Estimated by a model fitted to DFT

The B_Hf-Li_i pair in HfO2 in Pca21 was studied in ML-predicted HSE06 (remark: shallow levels aren't counted), where its +2/+1 ionization level above the VBM equals 0.68 eV.

Within ML-estimated HSE06, a Cu atom at an interstitial site beside a Lu_Al substitution in α-Al2O3 in R-3c (remark: shallow levels aren't counted) is found to have a thermodynamic charge transition level (+2/+1) from the valence band of 2.73 eV.

Within ML-predicted HSE06, magnesium on the silicon site next to interstitial sodium in α-quartz SiO2 (remark: shallow levels aren't counted) is found to have a ε(+1/0) referenced to the valence band edge of 1.46 eV.

Within ML-estimated HSE06, the first-neighbour pair formed by Bi on the C sublattice and Sr occupying one C site in 4H-SiC (remark: shallow levels aren't counted) is found to have a E(+1/0) − E_VBM of 1.8 eV.